# Predictions of a model fitted to DFT for materials that may not exist

orthorhombic K2Se3(110) on a tetragonal TbVO4(100) substrate by ML-r2SCAN+rVV10 with HSE06 band edges (remark: 4f levels left out) -> valence band offset of the film with respect to the substrate 3.12 eV
ordered Ga0.25Al0.75N [Pmn21, orthorhombic], B atom occupying a Ga lattice site (B_Ga), growth conditions most conducive to defect formation by ML-r2SCAN with HSE06 band edges (remark: further charges may be stable) -> formation energy with the Fermi level at midgap 1.87 eV
ZrPt3 on Ga2AsSb(110) by ML-r2SCAN meta-GGA -> energy per unit interface area 0.68 J/m2
La3Os on amorphous ZrO2 by ML-r2SCAN meta-GGA (remark: a learned potential made the glass) -> ideal work of separation with unrelaxed surfaces 3.46 J/m2
Ag8ZrO6 [P63cm] by ML-r2SCAN meta-GGA -> electronic part of the relative permittivity (εel) 6.79
Ga3Fe5O12 [Ia-3d] by ML-r2SCAN meta-GGA -> me* 3.4 mₑ
Na2Li3TlSnP5 [P21/c, monoclinic] by ML-r2SCAN+rVV10 -> hole effective mass 0.76 mₑ
glassy Si0.54W0.33Zn0.13O2.2 by ML-r2SCAN meta-GGA (remark: a learned potential made the glass) -> DC dielectric constant 6.15
C3H7PO2S [P212121, orthorhombic] by ML-r2SCAN+rVV10 -> hole effective mass 5.8 mₑ
Si3Sb4O12 [I-43d, cubic] by ML-r2SCAN meta-GGA -> hole effective mass 2.41 mₑ
Sr3Hf2O7 [Cmcm] by ML-HSE06 hybrid DFT -> electronic part of the relative permittivity (εel) 3.70
CeCo2Ge2 [I4/mmm] by ML-r2SCAN meta-GGA -> ΔHf -0.53 eV/atom
La8Mg10SnGe5Ir24 [R3m] by ML-r2SCAN meta-GGA -> bulk modulus B0 157 GPa
MoNiRu [P21/m], (101) surface by ML-r2SCAN+rVV10 -> work function φ 4.72 eV
Cd2(SbO3)(OH) [P21, monoclinic] by ML-r2SCAN+rVV10 -> estimated energy gap 2.04 eV
RhZn2S2(PS4) [Pnma, orthorhombic] by ML-HSE06 hybrid DFT -> electronic part of the relative permittivity (εel) 6.27